# ML estimates for possibly hypothetical materials (not calculations)

Q: What does ML-DFT (PBEsol) give for Ba<sub>3</sub>In<sub>4</sub>La(100) in P4/mmm?
A: The vacuum work function is 3.1 eV.

Task: estimate the ML-DFT (r2SCAN) result for the (20-1) surface of Sr3BiO6 in P21/c.
Answer: vacuum work function 4.8 eV

Task: estimate the ML-DFT (r2SCAN) result for the (010) surface of NdY2B2 in Fddd.
Answer: vacuum work function 2.9 eV

Q: What does ML-DFT (r2SCAN) give for LaZr<sub>2</sub>(11-22) in P3m1?
A: The vacuum work function is 3.1 eV.

Task: estimate the ML-DFT (r2SCAN) result for the (210) surface of Ti6BN2 in P42/mnm.
Answer: vacuum work function 3.8 eV

Q: What does ML-DFT (r2SCAN) give for Bi<sub>4</sub>Pd<sub>15</sub>Zn(113) in P4/mmm?
A: The vacuum work function is 4.5 eV.

Q: What does ML-DFT (r2SCAN) give for In$_{12}$SnBiSbAs(211) surface in Pm$\bar{3}$, #200?
A: The vacuum work function is 4.1 eV.

Q: What does ML-r²SCAN+rVV10 give for PdTaTe<sub>5</sub>(001) in Cmcm?
A: The vacuum work function is 5.0 eV.